Machine-learning estimates, not calculations

ML-predicted HSE06 run on CaF2 [Fm-3m], interstitial potassium diffusion, fluorite-type, charge +1 finished: rate-limiting migration barrier = 1.99 eV
surrogate HSE06 run on SiC [P63mc], Sn_Si with a neighbouring V_Si [+2], 4H finished: rate-limiting migration barrier = 7.07 eV
ML-predicted r2SCAN run on ZnTe [F-43m], interstitial Sn diffusion, zinc-blende, charge +2 finished: hopping barrier for long-range diffusion = 0.98 eV
estimated r2SCAN run on TiO2, +2 state of Sn atom at an interstitial site, anatase finished: hopping barrier for long-range diffusion = 1.22 eV
ML-estimated r2SCAN run on ZrO2 [P42/nmc], interstitial Hf in the +2 charge state, tetragonal finished: hopping barrier for long-range diffusion = 1.91 eV
ML-estimated r2SCAN run on wurtzite BeO, substitutional Ta on the Be sublattice diffusing with a Be vacancy with charge -1 finished: long-range migration barrier = 2.98 eV
ML-estimated HSE06 run on zinc-blende CdTe, interstitial Ti atom, q = +4 finished: diffusion barrier = 1.39 eV
ML-predicted HSE06 run on Sc2O3 [Ia-3], interstitially diffusing As, q = +1, bixbyite finished: migration barrier = 1.5 eV
ML-estimated HSE06 run on ZrSiO4, S on interstitial sites [-2], zircon-type finished: migration barrier = 0.34 eV
estimated r2SCAN run on GeO2 [P42/mnm], Fe hopping via vacancies, rutile, on Ge's site, paired with a vacancy of Ge, charge -5 finished: activation energy for migration = 2.51 eV
ML-predicted r2SCAN run on SnO2 [P42/mnm], interstitial Sc atom [+1], rutile finished: migration barrier = 1.03 eV
surrogate r2SCAN run on TiSi2 [Fddd], O on interstitial sites, C54 finished: kinetic barrier to long-range diffusion = 0.96 eV